{"compound": "UY2O6", "space_group": "C2/c", "method": "ML-r2SCAN+rVV10", "CB1–CB2 separation [eV]": 0.02}
{"compound": "MnCdFeCl6", "space_group": "P-31c, No. 163", "method": "ML-r2SCAN+U+rVV10", "hole effective mass in the ab plane [m₀]": 5.6}
{"compound": "rubidium bromide", "space_group": "Cmc2_1, No. 36", "method": "ML-r2SCAN+rVV10", "Poisson ratio": 0.299}
{"compound": "TiSc2N3", "space_group": "P-3m1, No. 164", "method": "ML-r2SCAN", "volume per atom [Å³ per atom]": 10.6}